Estimates, from a fitted model

# ML-estimated band gap energy [electronvolts]; ML-estimated formation enthalpy [eV/atom]
InHg4As1.2Br4.8: 2.2, -0.56
Ba2SiTe2Se2: 2.1, -1.49
Bi4BaSe7: 0.50, -0.61
K3Te2: 1.1, -1.10
Bi3CsAs2S8 [No. 33]: 1.4, -0.43
CdK2SiSe4: 2.9, -1.04
Zr3K4Se14: 1.9, -1.15
Co1.88Fe1.12SbO6 [R3]: 1.8, -1.56
FeHOS: 1.6, -0.89
GdS3: 2.1, -1.55
Rb3N: 1.1, 0.08
Eu2AsSbSe5: 1.1, -1.11
Ge3Pt2I6O22: 2.4, -0.79
Al0.11In0.89Sb: 0.41, -0.16
V1.9As0.1O5: 2.1, -2.29
NaBi2O6: 2.0, -1.07
RbNbO2.7S0.3 [Pm-3m]: 2.5, -2.60
Cd3ZnTb9CsSe18: 1.9, -1.74
Na2ZnSi2O5.48Se0.52: 4.9, -2.57
Ba2TeO5: 3.7, -2.41
In0.9Lu0.1Br3: 3.5, -1.16
MoRbKO4: 4.7, -2.22
Sr2ZnSe3: 2.8, -1.79
PbTl4O3: 1.4, -0.73
GaGdSn2Te5: 0.51, -0.69
Cs9As13S24: 2.4, -0.67
ZnLi2P2O7: 7.0, -2.54
Cu0.25Zn0.75Bi2O4: 2.1, -1.32
LiRbTe: 3.0, -1.22
Na9S3N [No. 221]: 2.1, -0.89
potassium hexachlorohafnate: 5.1, -2.27
Cs0.01Ba3In0.99S4Cl: 3.5, -2.08